Machine-learning estimates for possibly hypothetical materials.

formula & symmetry & functional & shear modulus [GPa] \\
\hline
Ba$_{3}$Au$_{2}$Al$_{2}$ & Immm & ML-r2SCAN & 9.7 \\
Cd7In3O2 & Cmmm & ML-r2SCAN & 16.0 \\
LaInO$_{2}$F$_{2}$ & P2/c & ML-r2SCAN+rVV10 & 41.1 \\
CaCuNi$_{6}$Sn$_{2}$Rh$_{9}$ & Cm & ML-r2SCAN & 75 \\